# A fitted model's guesses for materials that may not exist

According to ML-HSE06, the (100) surface of monoclinic C10H7ClN4 (P2/c) (from the bulk band edges) has an ionization energy of 6.06 eV.
At the ML-HSE06 level, the (30-1) surface of Li4ZrTiO6 (C2) (from the bulk band edges) shows an ionization energy of 6.97 eV.
At the ML-r²SCAN+U level, the (023) surface of orthorhombic AgCu2PO4 (Cmcm) (from the bulk band edges) shows an ionization energy of 5.35 eV.
At the ML-HSE06 level, the (100) surface of orthorhombic Au2ZrO5 (Pnma) (from the bulk band edges) shows an ionization energy of 7.49 eV.
According to ML-r2SCAN, the (001) surface of orthorhombic KAc2AgSe4 (Cmcm) (from the bulk band edges) has an ionization energy of 5.18 eV.
According to ML-HSE06, the (0001) surface of rhombohedral In6TeO12 (R-3) (from the bulk band edges) has an ionization energy of 8.12 eV.
At the ML-r2SCAN level, the (01-18) surface of rhombohedral SrAl2O(LaO3)2 (R-3c) (from the bulk band edges) shows an ionization energy of 5.96 eV.
At the ML-r2SCAN level, the (20-1) surface of monoclinic Mg2RuO4 (C2/m) (from the bulk band edges) shows an ionization energy of 4.21 eV.